Estimated by a model fitted to DFT

| Crystal | Case | Theory | Result |
|---|---|---|---|
| 3C-SiC | -1 state of the Au interstitial | ML-HSE06 | migration barrier 2.03 eV |
| zinc-blende ZnTe | +3 state of In in interstitial configuration | estimated r2SCAN | hopping barrier for long-range diffusion 1.21 eV |